Estimated by a model fitted to DFT

Within surrogate r²SCAN, vacancy-mediated Cr diffusion on the Si sublattice in 4H-carborundum [P6$_{3}$mc, #186] (q = +1) is found to have a migration barrier of 5.36 eV. As incorporated on the Si sublattice complexed with a Fe interstitial defect in zinc-blende Si$_{0.5}$Ge$_{0.5}$ (ordered mixed crystal) was studied in estimated HSE06, where its pair binding energy (positive = bound) for Fermi energy at the conduction band edge equals 0.07 eV. Cl$_\text{i}$ diffusion in hexagonal lanthanum(III) oxide [P$\bar{3}$m1, #164] (q = +1) was studied in ML-predicted r²SCAN, where its migration barrier equals 1.11 eV. Within surrogate HSE06, a Mn interstitial defect complexed with an O interstitial defect in diamond cubic elemental silicon (remark: shallow levels aren't counted) is found to have a double donor level (+2/+1) above E$_{v}$ of 0.2 eV.